compound; symmetry; method; remark; result
orthorhombic zinc metatitanate; P2_12_12_1; ML-r2SCAN+U; -; compression modulus 181 GPa
ZrTe2 homobilayer; -; ML-r2SCAN+rVV10; this method failed a lab check; ideal work of separation 0.32 J m-2